These notes report only estimates from a machine-learned model of what the named methods would give, not calculations or measurements. Some random noise has been added.

If surrogate r2SCAN is used for a layer of Cu(111) on a substrate of Ru-ended RuSi(111) (caesium chloride structure) with H at 0.11 monolayer coverage sandwiched between them (remark: not checked against measurements), the resulting relaxed separation energy per unit area is 2.5 J/m².
Property: work of adhesion (energy per area to part the interface into relaxed surfaces, leaving the impurity where the energy is lower); system: the Tl(0001)/B-ended W2B(001) (CuAl2 structure) interface after the addition of Cl impurities at 9.7e14 cm⁻² (remark: this method has passed no lab check, and failed one on pairs that react); surrogate r2SCAN+rVV10 value: about 0.3 J/m2.
In surrogate r2SCAN, the work of separation (relaxed separated slabs minus the joined interface, per unit area, with the impurity on its preferred side) associated with the Bi(0001)/Al-ended 211 MAX-type Nb2AlC(0001) boundary decorated with 8.8 atoms of H per square nanometre (remark: not checked against measurements) is 0.3 J/m².
When one N atom in place of a host Si atom at the interface that SiGe(110) forms with Ir2Si (remark: an idealized interface) is treated with surrogate r2SCAN, the best-site segregation energy (interface minus semiconductor interior) is -0.4 eV.
What does surrogate HSE06 give for the total cluster binding energy of a complex of one vacancy and two As and two S on adjoining lattice sites in germanium (remark: all defects neutral)? about 7.3 eV.
As for S at an interstitial site at the interface of Si(001) with an overlayer of Zr3In (remark: an idealized interface), the interface segregation energy (referenced to the dopant inside the semiconductor, negative if the best interface site attracts it) with surrogate r2SCAN comes out at -3.9 eV.
Using surrogate r2SCAN+rVV10, we find that the relaxed work of separation (cost per unit area of detaching the film, with the impurity on the more favourable face) for a film of Cu(111) on zircon-type HfSiO4(101) with C at an areal density of 6.9 nm^-2 at the interface (remark: this method failed a lab check: a work of adhesion's change between two substrates) is 0.7 J/m².
Within surrogate HSE06, the neutral-pair binding energy for the 1NN complex of an extra Zn atom on the monolayer with a single O atom replacing Se in monolayer WSe2 comes to 1.2 eV.
Surrogate r2SCAN+rVV10 predicts the relaxed work of separation (cost per unit area of detaching the film, with the impurity on the more favourable face) for Cu(001) in contact with B-ended aluminium diboride-type TaB2(0001) across an interface containing 8.3e14 atoms/cm² of Ti (remark: this method has passed no lab check, and failed one on pairs that react) to be 3.7 J/m².
